Machine-learning estimates for possibly hypothetical materials (not simulated directly).

[ML-HSE06] cesium rubidium thallium bromide Cs2Rb3TlBr6 in C2/m: estimated energy band gap = 4.8 eV
[ML-HSE06] Cu3In3F2Sb2S6 in P4bm: estimated energy band gap = 1.3 eV
[ML-HSE06] As4Se4 in I-42m: estimated energy band gap = 1.7 eV
[ML-HSE06] Ca2ScTaO6 in P21/c: estimated energy band gap = 5.5 eV
[ML-HSE06] Ca3Au2Zn2As4 in P-3m1: estimated energy band gap = 0.0 eV
[ML-PBE0] Ca16CeGe7O32 in Pm: estimated energy band gap = 5.1 eV
[ML-HSE06] TlSnCl3 in P4/nmm: estimated energy band gap = 2.8 eV
[ML-HSEsol] thulium zirconium oxide Tm2ZrO5 in Cmcm (remark: 4f levels left out): estimated energy band gap = 6.0 eV
[ML-HSE06] ruthenium molybdenum selenide RuMo2Se4 in P-1: estimated energy band gap = 0.9 eV
[ML-HSE06] barium lanthanum rhenium nitride BaLaReN4 in P21/m: estimated energy band gap = 3.3 eV
[ML-HSE06] ytterbium nickel arsenide YbNiAs in Pnma: estimated energy band gap = 0.0 eV
[ML-HSE06] Fr2KMoBr6 in Fm-3m: estimated energy band gap = 3.4 eV
[ML-HSE06] Mg2InSbTe2 in P3m1: estimated energy band gap = 1.4 eV
[ML-HSE06] Sr7Al2Se9 in P312: estimated energy band gap = 2.5 eV
[ML-HSE06] zinc gallium selenide Zn3Ga2Se6 in R3: estimated energy band gap = 2.2 eV
[ML-HSE06] Mg3Zr2V6Te4O30 in P-1: estimated energy band gap = 3.8 eV
[ML-HSE06] C11H11BrTe2S in P-1: estimated energy band gap = 2.5 eV
[ML-HSE06] rubidium potassium cesium chloride Rb3KCs2Cl6 in C2/m: estimated energy band gap = 6.3 eV
[ML-HSE06] yttrium neptunium oxide Y6NpO12 in R-3: estimated energy band gap = 3.9 eV
[ML-HSE06] ScYI3Br3 in R3: estimated energy band gap = 3.4 eV
[ML-HSE06] PO2F in P21: estimated energy band gap = 8.0 eV
[ML-HSE06] SrB2O4 in P21/c: estimated energy band gap = 8.2 eV
[ML-HSE06] strontium cobalt niobium oxide SrCoNbO5 in C2/c: estimated energy band gap = 2.9 eV
[ML-HSE06] C11H10Br2O2 in P-1: estimated energy band gap = 4.0 eV
[ML-HSE06+D3] Ca3CdI8 in P63mc: estimated energy band gap = 3.5 eV
[ML-HSE06] C10H12F6IO2P in P-1: estimated energy band gap = 5.1 eV
[ML-HSE06] potassium zinc hydride K2Zn3H8 in P4bm: estimated energy band gap = 3.9 eV
[ML-HSE06] AgInSi2As4 in P-1: estimated energy band gap = 0.8 eV
[ML-HSEsol] Sr2MnMg4Be2N6 in Cm: estimated energy band gap = 2.2 eV
[ML-HSE06] MgIn2GeP4 in I-4: estimated energy band gap = 1.9 eV
[ML-DD-r²SCANH with spin-orbit coupling] La6O8Se in P2: estimated energy band gap = 4.7 eV
[ML-HSE06] Rb2CsTlF4 in P2/m: estimated energy band gap = 5.3 eV